Machine-learning estimates, not calculations

Compound	Functional	Work of separation (WoS) [J/m^2]
PbFCl-type LaSF(101)/cubic CaSe(100) stack	estimated r2SCAN+rVV10	1.05
P4/nmm Ba2OTe(001) on R-3m Bi2Te2Se(0001)	estimated r2SCAN+rVV10	0.33